Estimates for ideal, clean interfaces

Pnma Fe<sub>3</sub>C(010)/P4/mmm MnIr(101) interface by ML-r2SCAN+rVV10 => work of separation 4.35 J/m²
Pm-3m BaMoO<sub>3</sub>(100)/P-3m1 Sc<sub>2</sub>C(0001) interface by ML-r2SCAN+rVV10 => work of separation 3.02 J/m²
P6<sub>3</sub>/mmc La(0001)/P6<sub>4</sub>22 TaSi<sub>2</sub>(10-10) interface by ML-r2SCAN+rVV10 => work of separation 3 J/m²
P-6m2 WC(10-10) on F-43m TmNiSb(100) by ML-r2SCAN+rVV10 (remark: this method failed a lab check: work of separation) => work of separation 3.01 J/m²
Pm-3m FeNi3(111) on Fd-3m C(100) by ML-r2SCAN+rVV10 (remark: this method failed a lab check: work of separation) => work of separation 4.1 J/m²
Sb(0001) on Si-ended La2SiO5(010) (X1 oxyorthosilicate structure) by ML-r2SCAN+rVV10 (remark: this method failed a lab check: a work of adhesion's change between two substrates) => work of separation 0.32 J/m²
P6<sub>3</sub>/mmc Ta<sub>2</sub>AlC(0001)/I4/mcm W<sub>2</sub>B(211) interface by ML-r2SCAN+rVV10 => work of separation 6.15 J/m²
P2<sub>1</sub>/c MoO<sub>2</sub>(010)/R-3 ZnSnF<sub>6</sub>(11-20) interface by ML-r2SCAN+rVV10 (remark: this method failed a lab check: work of separation) => work of separation 1.13 J/m²